Estimates from a network trained on simulations for real and hypothetical materials (not calculations)

amorphous Ta0.8Hf0.2O1.629N0.514 by ML-r2SCAN meta-GGA (remark: a learned potential made the glass) => static dielectric constant ε0 22
β-In0.25Ga1.75O3/β-Al1.25Ga0.75O3 on β-In0.25Ga1.75O3(010) by an ML model of a dielectric-dependent hybrid+SOC (remark: this method failed a lab check) => CBO (β-Al1.25Ga0.75O3 relative to β-In0.25Ga1.75O3) 1.4 eV
MnFe4In2As (I4/mcm), Fe and Mn on each other's sites, charge: 0 by ML-r2SCAN meta-GGA => swap energy ΔE_swap for two nearby atoms 0.2 eV
B1 Cr2 Cu3 Sn3 Y6 (P23) by ML-r2SCAN meta-GGA => compression modulus 74 GPa
Cr3 Cu6 Mn2 Ni2 Rh3 Zr4 (Pm) by ML-r2SCAN meta-GGA => modulus of rigidity (G) 62 GPa
La3Ag4Al2 (C2/m) by ML-r2SCAN meta-GGA => ΔHf -0.3 eV per atom
Rh(001)–X2 oxyorthosilicate-structured Y2SiO5(−111) interface by ML-r²SCAN+rVV10 (remark: this method failed a lab check) => interfacial work of separation 1.4 J m-2
amorphous Ge18Te8Se58S16 by ML-r2SCAN meta-GGA (remark: a learned potential made the glass) => static dielectric constant ε0 8